A fitted model's guesses (not simulated directly):

When amorphous Si0.362C0.638:H (53 at.% H, 1.887 g/cm3) is calculated with ML-r2SCAN (remark: a learned potential made the glass), the static dielectric constant ε0 is 5.06.

When C8H10O5 (10-2) in #4 (from the bulk band edges) is calculated with ML-HSE06, the valence band maximum below the vacuum level is 6.92 eV.

When monoclinic Ba2Bi2O5(10-1) grown on cubic zinc sulfide (100) is calculated with ML-r2SCAN+rVV10 with HSE06 band edges, the VBM of the film relative to the substrate is -0.31 eV.

We ran ML-HSE06 on KTlS (100) in #11 (from the bulk band edges) and found that its valence band maximum below the vacuum level is 4.24 eV.

We ran ML-r2SCAN on Li3B7O12 in #2 and found that its shear modulus of elasticity is 36.3 GPa.

When Pt6GaSb (211) in #123 is calculated with ML-PBEsol, the electron work function is 5.07 eV.

When NiPd4Se in #65 is calculated with ML-r2SCAN, the intrinsic resistivity at 300 K is 31.4 μΩ-cm.

We ran ML-r2SCAN on Ga2(SeO4)3 in R-3 (at 300 K) and found that its lattice thermal conductivity without isotope scattering is 1.54 W/(m K).

When Ca3Bi2Sb4 in P21/c is calculated with ML-r2SCAN, the E_form is -0.70 eV per atom.

When a dilute Cu solute in Sc in Fm-3m is calculated with ML-r2SCAN, the solution energy referenced to the solute's elemental chemical potential is 0.19 eV.

We ran an ML model of a learned potential on amorphous Si30.5La6.3O48.7N14.5 and found that its density is 3.24 g/cm3.

We ran ML-DD-RSH-CAM on O vacancy in InGa3O6 in C2/c (remark: further charges may be stable) and found that its transition level ε(+/0) measured from the VBM is 4.09 eV.

We ran ML-r2SCAN on LaPd2Cu in #139 and found that its bulk modulus B0 is 100 GPa.

We ran ML-r2SCAN+rVV10 on the titanium carbide (100)/single-layer WSi2N4 contact and found that its unrelaxed work of adhesion is 0.40 J/m^2.

When Sm2Ni3Ge (01-15) in #166 is calculated with ML-r2SCAN, the surface energy is 1.21 J/m^2.

We ran ML-r2SCAN on the a-SiO2/a-HfO2 interface with Pb–Bi oxide interlayer (cation ratio 75:25) (remark: a learned potential made the glass; this method failed a lab check; the HfO2 is largely crystalline) and found that its Vt shift is -0.874 V.